Within ML-r2SCAN meta-GGA, Mo3Lu on amorphous Al2O3 (remark: a learned potential made the glass; this method failed a lab check) is found to have an effective work function of 3.57 eV.
Within ML-r2SCAN meta-GGA, VOs on amorphous HfSiO4 (remark: a learned potential made the glass; this method failed a lab check) is found to have an effective work function of 4.34 eV.
IrMo on amorphous HfO2 was studied in ML-r2SCAN meta-GGA (remark: a learned potential made the glass; this method failed a lab check), where its effective work function equals 4.20 eV.
largely disordered Y3Rh on amorphous HfO2 was studied in ML-r2SCAN meta-GGA (remark: a learned potential made the glass; this method failed a lab check), where its effective work function equals 3.33 eV.
crystalline RuW on amorphous HfO2, with 2 O/nm² at the interface was studied in ML-r2SCAN meta-GGA (remark: a learned potential made the glass; this method failed a lab check), where its effective work function equals 4.41 eV.
GaRu on amorphous Al2O3 was studied in ML-r2SCAN meta-GGA (remark: a learned potential made the glass; this method failed a lab check), where its effective work function equals 4.03 eV.
Within ML-r2SCAN meta-GGA, largely disordered Hf3Rh on amorphous ZrO2 (remark: a learned potential made the glass; this method failed a lab check) is found to have an effective work function of 3.61 eV.
Au3Mn on amorphous ZrO2, with 2 O/nm² at the interface was studied in ML-r2SCAN meta-GGA (remark: a learned potential made the glass; this method failed a lab check), where its effective work function equals 5.12 eV.
Within ML-r2SCAN meta-GGA, crystalline RhTaN2 on amorphous HfO2, with 4.5 O/nm² at the interface (remark: a learned potential made the glass; this method failed a lab check) is found to have an effective work function of 5.00 eV.
Within ML-r2SCAN meta-GGA, YAu on amorphous Al2O3 (remark: a learned potential made the glass; this method failed a lab check) is found to have an effective work function of 3.50 eV.
Cd3Sr on amorphous HfSiO4 was studied in ML-r2SCAN meta-GGA (remark: a learned potential made the glass; this method failed a lab check), where its effective work function equals 3.65 eV.
Within ML-r2SCAN meta-GGA, largely disordered Ag3Ca on amorphous Al2O3, with 4.5 O/nm² at the interface (remark: a learned potential made the glass; this method failed a lab check) is found to have an effective work function of 4.39 eV.
CdV on amorphous HfO2 was studied in ML-r2SCAN meta-GGA (remark: a learned potential made the glass; this method failed a lab check), where its effective work function equals 3.72 eV.
MgSc on amorphous ZrO2 was studied in ML-r2SCAN meta-GGA (remark: a learned potential made the glass; this method failed a lab check), where its effective work function equals 3.54 eV.
Within ML-r2SCAN meta-GGA, crystalline Ag3Nb on amorphous HfO2, with 2 O/nm² at the interface (remark: a learned potential made the glass; this method failed a lab check) is found to have an effective work function of 4.27 eV.
crystalline PtCuN2 on amorphous Al2O3 was studied in ML-r2SCAN meta-GGA (remark: a learned potential made the glass; this method failed a lab check), where its effective work function equals 4.57 eV.
Within ML-r2SCAN meta-GGA, largely disordered LuNi on amorphous ZrO2 (remark: a learned potential made the glass; this method failed a lab check) is found to have an effective work function of 3.52 eV.
Within ML-r2SCAN meta-GGA, Ti3Fe on amorphous SiO2 (remark: a learned potential made the glass; this method failed a lab check) is found to have an effective work function of 3.69 eV.
Within ML-r2SCAN meta-GGA, IrSi3 on amorphous Al2O3 (remark: a learned potential made the glass; this method failed a lab check) is found to have an effective work function of 4.10 eV.
Within ML-r2SCAN meta-GGA, largely disordered Zn3Ir on amorphous HfO2 with 2 O/nm² between them (remark: a learned potential made the glass; this method failed a lab check) is found to have an effective work function of 4.45 eV.
Hf3Mg on amorphous Al2O3 was studied in ML-r2SCAN meta-GGA (remark: a learned potential made the glass; this method failed a lab check), where its effective work function equals 3.46 eV.
Within ML-r2SCAN meta-GGA, Ir3Si on amorphous ZrO2, with 4.5 O/nm² at the interface (remark: a learned potential made the glass; this method failed a lab check) is found to have an effective work function of 5.07 eV.
HfV on amorphous Al2O3 was studied in ML-r2SCAN meta-GGA (remark: a learned potential made the glass; this method failed a lab check), where its effective work function equals 3.60 eV.
SnV on amorphous Al2O3 was studied in ML-r2SCAN meta-GGA (remark: a learned potential made the glass; this method failed a lab check), where its effective work function equals 4.38 eV.
Within ML-r2SCAN meta-GGA, TiSi3 on amorphous Al2O3 (remark: a learned potential made the glass; this method failed a lab check) is found to have an effective work function of 4.15 eV.
Hf3Au on amorphous SiO2 was studied in ML-r2SCAN meta-GGA (remark: a learned potential made the glass; this method failed a lab check), where its effective work function equals 3.84 eV.
crystalline Zr3TaN4 on amorphous ZrO2, with 4.5 O/nm² at the interface was studied in ML-r2SCAN meta-GGA (remark: a learned potential made the glass; this method failed a lab check), where its effective work function equals 3.90 eV.
Mo3Cd on amorphous SiO2 was studied in ML-r2SCAN meta-GGA (remark: a learned potential made the glass; this method failed a lab check), where its effective work function equals 3.89 eV.
Mg3W on amorphous Al2O3 was studied in ML-r2SCAN meta-GGA (remark: a learned potential made the glass; this method failed a lab check), where its effective work function equals 3.40 eV.
Pd3Sr on amorphous Al2O3 was studied in ML-r2SCAN meta-GGA (remark: a learned potential made the glass; this method failed a lab check), where its effective work function equals 3.90 eV.
Within ML-r2SCAN meta-GGA, GaMo on amorphous HfSiO4 with 7 O/nm² between them (remark: a learned potential made the glass; this method failed a lab check) is found to have an effective work function of 4.87 eV.
Within ML-r2SCAN meta-GGA, FeW on amorphous HfO2 (remark: a learned potential made the glass; this method failed a lab check) is found to have an effective work function of 4.02 eV.